Compound, Symmetry, Theory, Predicted electronic band gap [eV]
CdFe₂S₄, I-4, ML-HSE, 2.31
ZnHfN₂, Pbcm, ML-DD-RSH-CAM with spin-orbit coupling, 3.00
Sr₃Mg₇Hg₂As₄Se₆, P-1, ML-DD-r²SCANH with spin-orbit coupling, 2.13
GaNbWO₆, P-1, ML-HSE, 1.71
Fe₁₄Hg₂O₃F₃₃, P2₁, ML-HSE, 1.06
Ca₁₀AlIn₂Sb₇As₄, I4₁md, ML-HSEsol, 0.36
CuRuTe₂, P-1, ML-HSE, 0.00
KFe(SO₄)(OH), P2₁/c, ML-HSE, 4.13
TaMn₂GaO₆, I-4, ML-HSE, 3.61
Ca₃Bi₄, I-43d, ML-HSE, 0.00
Y3GaSe6, Cmc21, ML-DD-r²SCANH with spin-orbit coupling, 2.66
BaSrP₄H₆O₁₂, P-1, ML-HSE, 7.84